# Approximate values from a learned model for real and hypothetical materials

ML-r2SCAN+rVV10, against HSE06's band edges run on orthorhombic SrCaMgP2 in Cmc21, Cu in an interstitial position finished: trap depth of the deepest defect level, relative to the nearest band edge = 0.298 eV
ML-r2SCAN+rVV10, against HSE06's band edges run on rhombohedral Rb3Ba4Sr2Bi5 in R3, La dopant on a Ba site finished: trap depth of the deepest defect level, relative to the nearest band edge = 0.240 eV
ML-r2SCAN+rVV10, against HSE06's band edges run on tetragonal ZnBeTe2 in P-4m2, O in an interstitial position finished: trap depth of the deepest defect level, relative to the nearest band edge = 0.67 eV
ML-r2SCAN, against HSE06's band edges run on monoclinic NbO2 in P21/c, H in an interstitial position finished: trap depth of the deepest defect level, relative to the nearest band edge = 0.188 eV
ML-r2SCAN+rVV10, against HSE06's band edges run on MgCdGe2As4 in I-4, interstitial H finished: trap depth of the deepest defect level, relative to the nearest band edge = 0.244 eV
ML-r2SCAN, against HSE06's band edges run on monoclinic Ga2AgAuSe2S2 in P21/m, antisite Au on the Ga sublattice finished: trap depth of the deepest defect level, relative to the nearest band edge = 0.492 eV
ML-r2SCAN+rVV10, against HSE06's band edges run on monoclinic Cd2ZnTe3 in Cc, Li dopant on a Zn site finished: trap depth of the deepest defect level, relative to the nearest band edge = 0.178 eV
ML-r2SCAN, against HSE06's band edges run on hexagonal ZnTe in P63mc, P in an interstitial position finished: trap depth of the deepest defect level, relative to the nearest band edge = 0.83 eV
ML-r2SCAN, against HSE06's band edges run on monoclinic Bi2O2(SO4) in C2/c, As dopant on a S site finished: trap depth of the deepest defect level, relative to the nearest band edge = 0.74 eV
ML-r2SCAN, against HSE06's band edges run on tetragonal AgZn2GaTe4 in I-4, F in an interstitial position finished: trap depth of the deepest defect level, relative to the nearest band edge = 0.268 eV
ML-r2SCAN, against HSE06's band edges run on monoclinic Al2Ge2O7 in C2/c, Mg in an interstitial position finished: trap depth of the deepest defect level, relative to the nearest band edge = 1.49 eV
ML-r2SCAN, against HSE06's band edges run on monoclinic Cu2CdSnSe2S2 in C2, Pt in an interstitial position finished: trap depth of the deepest defect level, relative to the nearest band edge = 0.255 eV